Machine-learning estimates, not calculations

Task: estimate the ML-HSE06 result for the complex formed by a K interstitial and substitutional Cu on the Ga site in monoclinic Ga₂O₃.
Answer: E_b (energy cost of separating the pair) for Cu_Ga¹⁺ + Kᵢ¹⁺ -> (Cu_Ga-Kᵢ)²⁺ 0.09 eV

Task: estimate the ML-predicted HSE06 result for Br on O's site next to interstitial O in α-quartz SiO2 (P3221).
Answer: E_b (energy cost of separating the pair) for Br_O¹⁺ + Oᵢ⁰ -> (Br_O-Oᵢ)¹⁺ 0.45 eV

Q: What does surrogate HSE06 give for the complex formed by a F interstitial and substitutional P on the Zr site in monoclinic ZrO₂ (#14)?
A: The E_b (energy cost of separating the pair) for neutral pair from neutral constituents is 3.9 eV.

Task: estimate the ML-estimated HSE06 result for Fe on Al's site next to K on Al's site in θ-Al2O3 (C2/m).
Answer: E_b (energy cost of separating the pair) for Fe_Al¹⁺ + K_Al¹⁺ -> (Fe_Al-K_Al)²⁺ 0.34 eV

Task: estimate the ML-HSE06 result for the complex formed by substitutional Nb on the La site and substitutional Hf on the Al site in rhombohedral LaAlO₃ (#167).
Answer: E_b (energy cost of separating the pair) for Fermi level at the conduction band minimum 0.63 eV

Q: What does ML-predicted HSE06 give for the complex formed by a Ni interstitial and a substitutional S dopant in diamond cubic Si (#227)?
A: The E_b (energy cost of separating the pair) for S_Si⁰ + Niᵢ⁰ -> (S_Si-Niᵢ)⁰ is 0.43 eV.

Q: What does ML-predicted HSE06 give for Fe on Al's site next to a vacancy of N in wurtzite AlN (P63mc)?
A: The E_b (energy cost of separating the pair) for Fermi level at the conduction band minimum is 1.28 eV.

Q: What does ML-HSE06 give for the complex formed by substitutional Li on the Hf site and substitutional Ba on the Hf site in monoclinic HfO₂ (#14)?
A: The E_b (energy cost of separating the pair) for Ba_Hf⁰ + Li_Hf¹⁻ -> (Ba_Hf-Li_Hf)¹⁻ is 2.44 eV.

Task: estimate the surrogate HSE06 result for the complex formed by the Si vacancy and substitutional In on the Si site in 4H-SiC.
Answer: E_b (energy cost of separating the pair) for In_Si¹⁻ + V_Si¹⁻ -> (In_Si-V_Si)²⁻ -0.32 eV

Task: estimate the ML-HSE06 result for the complex formed by substitutional Mg on the Ga site and substitutional K on the Ga site in wurtzite GaN.
Answer: E_b (energy cost of separating the pair) for K_Ga¹⁺ + Mg_Ga⁰ -> (K_Ga-Mg_Ga)¹⁺ 1.11 eV

Task: estimate the ML-estimated HSE06 result for the complex formed by the Zn vacancy and substitutional Mn on the Ga site in InGaZnO₄ (#10) (ordered mixed crystal).
Answer: E_b (energy cost of separating the pair) for neutral pair from neutral constituents 0.88 eV

Q: What does ML-HSE06 give for C on Mo's site next to Fe on Mo's site in 2H-MoS2 (P63/mmc)?
A: The E_b (energy cost of separating the pair) for Fermi level at the valence band maximum is 0.03 eV.

Q: What does ML-predicted HSE06 give for the complex formed by a H interstitial and substitutional Re on the In site in c-In₂O₃?
A: The E_b (energy cost of separating the pair) for Fermi level in the middle of the gap is -0.97 eV.